Machine-learning estimates, not calculations

- VIr3(111) [Pm-3m]/Ta2C(01-11) [P-3m1] junction: surrogate r2SCAN+rVV10 work of interfacial separation 4.7 J/m^2
- Cu2ZnGeSe4(101) [I-42m]/GaAs(110) [F-43m] junction: surrogate r2SCAN+rVV10 work of interfacial separation 0.84 J/m^2
- Pt(100) [Fm-3m]/FeB(210) [Pnma] junction: surrogate r2SCAN+rVV10 work of interfacial separation 4.43 J/m^2
- YSi2(103) [I4_1/amd]/TaRu(110) [P4/mmm] junction: surrogate r2SCAN+rVV10 work of interfacial separation 3.61 J/m^2
- I41/amd Sn(110) on P63/mmc Zr(10-10): surrogate r2SCAN+rVV10 work of interfacial separation 2.88 J/m^2
- Ge(100) [Fd-3m]/LaNbO4(22-1) [C2/c] junction: surrogate r2SCAN+rVV10 work of interfacial separation 0.86 J/m^2
- Ni3B(010) [Pnma]/Bi(0001) [R-3m] junction: surrogate r2SCAN+rVV10 work of interfacial separation 2.15 J/m^2
- HoRh(110) [Pm-3m]/PdSb2(110) [Pa-3] junction: surrogate r2SCAN+rVV10 work of interfacial separation 2.46 J/m^2